Neural-network predictions for possibly hypothetical materials

When Cu2SnTe (space group I4/mmm, tetragonal) is calculated with ML-DFT (r2SCAN), the resistivity ρ at 300 K is 30.6 μΩ-cm.
We ran ML-DFT (PBEsol) on RaSc2 (space group C2, monoclinic) and found that its resistivity ρ at 300 K is 159 μΩ-cm.
When NiY3 (space group Cmcm, orthorhombic) is calculated with ML-DFT (r2SCAN), the resistivity ρ at 300 K is 129 μΩ-cm.
When AsSc2Te (space group P6_3/mmc, hexagonal) is calculated with ML-DFT (r2SCAN), the resistivity ρ at 300 K is 27.5 μΩ-cm.
We ran ML-DFT (r2SCAN) on C3Ti2Zn2 (space group P-3m1, trigonal) and found that its resistivity ρ at 300 K is 27.3 μΩ-cm.
When BGaTb (space group P4/m, tetragonal) is calculated with ML-DFT (r2SCAN), the resistivity ρ at 300 K is 43.1 μΩ-cm.
When CrHfSi (space group P4/nmm, tetragonal) is calculated with ML-DFT (r2SCAN), the resistivity ρ at 300 K is 31.6 μΩ-cm.
We ran ML-DFT (r2SCAN) on Co3PdSi4 (space group R3, rhombohedral) and found that its resistivity ρ at 300 K is 37.3 μΩ-cm.
When BePd2 (space group I4/mmm, tetragonal) is calculated with ML-DFT (PBEsol), the resistivity ρ at 300 K is 3.10 μΩ-cm.
When LuSb2Zn (space group P4/nmm, tetragonal) is calculated with ML-PBEsol + SOC, the resistivity ρ at 300 K is 29.2 μΩ-cm.
We ran ML-DFT (r2SCAN) on HfSnZr (space group F-43m, cubic) and found that its resistivity ρ at 300 K is 39.7 μΩ-cm.
When C3Nb4Y (space group C2/m, monoclinic) is calculated with ML-DFT (r2SCAN), the resistivity ρ at 300 K is 49 μΩ-cm.
When B3C3Lu (space group P6_3/mcm, hexagonal) is calculated with ML-DFT (r2SCAN), the resistivity ρ at 300 K is 36.2 μΩ-cm.
When C3MoN3Ta2Ti2V (space group P1, triclinic) is calculated with ML-DFT (r2SCAN), the resistivity ρ at 300 K is 49 μΩ-cm.
We ran ML-DFT (r2SCAN) on Al3La2P3 (space group Immm, orthorhombic) and found that its resistivity ρ at 300 K is 38.3 μΩ-cm.
When Co2Cu4Pt11W (space group R3, rhombohedral) is calculated with ML-DFT (r2SCAN), the resistivity ρ at 300 K is 30.7 μΩ-cm.